Ba2CrPtO6 [C2/m] / ML-r2SCAN+U / C11 168 GPa
Ir2Au3Ag [P4/mmm] / ML-r²SCAN / C11 275 GPa
YCoRu [Imma] / ML-r²SCAN / C11 197 GPa
CoNi2H [P-3m1] / ML-r²SCAN / C11 369 GPa
Fe5NiPt4 [P4/mmm] / ML-r²SCAN / C11 366 GPa
Ca3Ag3Ga8 [Immm] / ML-r²SCAN / C11 125 GPa
CrZn6Ga [P4/mmm] / ML-r²SCAN / C11 135 GPa
Mg8PtIn5 [I-4m2] / ML-r²SCAN / C11 77 GPa
Ni2PdP [I-4] / ML-r²SCAN / C11 259 GPa
TaTe2P [P2_1/c] / ML-r2SCAN+rVV10 / C11 77 GPa
Tc3Al2 [P4/nmm] / ML-r²SCAN / C11 380 GPa
Ti4Co3Ge6C [I4/mmm] / ML-r²SCAN / C11 293 GPa
LiCaNb2O6F [Immm] / ML-r²SCAN / C11 215 GPa
Ni2Cu2Ge [P-3m1] / ML-r²SCAN / C11 278 GPa
Ca2Zn3Ta6 [P-62m] / ML-r²SCAN / C11 166 GPa
niobium pyrophosphate [Fdd2] / ML-r2SCAN+U / C11 152 GPa
La6InRu [P4/mmm] / ML-r²SCAN / C11 62 GPa
Sc2HfO6 [P6/mmm] / ML-r²SCAN / C11 355 GPa
AmCl [Fm-3m] / ML-r²SCAN / C11 77 GPa
ZnV(PO4)2 [P2_1/m] / ML-r²SCAN / C11 133 GPa
CaTh2Cr4As2O18 [P-1] / ML-r2SCAN+U / C11 229 GPa
TbInZrS5 [P21/c] / ML-r2SCAN+rVV10 / C11 110 GPa
Nb2Si8Sb14S7O49 [P2_1] / ML-r²SCAN / C11 95 GPa
CeSc4Al5 [P4/mmm] / ML-r²SCAN / C11 92 GPa